Estimated by a model fitted to DFT

| Compound | Space group | Case | Method | Remark | Result |
|---|---|---|---|---|---|
| α-Al2O3 | - | Lu atom occupying an Al lattice site complexed with a C atom occupying an O lattice site (Lu_Al–C_O) | ML-HSE06 hybrid DFT | shallow levels aren't counted | transition level below conduction band (+3/+2) 5.78 eV |
| 4H-SiC | P63mc | interstitial Cu next to interstitial Fe | ML-predicted HSE06 hybrid DFT | - | binding energy (positive if they attract) (between neutral defects) 0.86 eV |
| monoclinic HfO2 | P21/c | Sr on Hf's site next to interstitial vanadium (V, which isn't a vacancy) | surrogate HSE06 hybrid DFT | - | binding energy (positive if they attract) (Sr_Hf(-2) + vanadium_i(+1) → Sr_Hf–vanadium_i(-1)) 0.9 eV |
| ZrO2 | P4_2/nmc | diffusion of interstitial S, tetragonal, charge state +2 | ML-estimated r2SCAN meta-GGA | - | migration barrier 1.36 eV |
| Si | Fd-3m | diffusion of Si-site Mg via Si vacancies, diamond-cubic, charge state -1 | ML-estimated r2SCAN meta-GGA | - | migration barrier 1.85 eV |
| hexagonal GaN | - | Ga interstitial complexed with a Li atom occupying a Ga lattice site (Ga_i–Li_Ga) | estimated HSE06 hybrid DFT | - | binding energy (positive if they attract) (Li_Ga(-2) + Ga_i(+3) → Li_Ga–Ga_i(+1)) 5.58 eV |
| diamond-cubic Ge | Fd-3m | interstitial N atom complexed with an interstitial F atom (N_i–F_i) | ML-HSE06 hybrid DFT | - | binding energy (positive if they attract) (between neutral defects) 1.59 eV |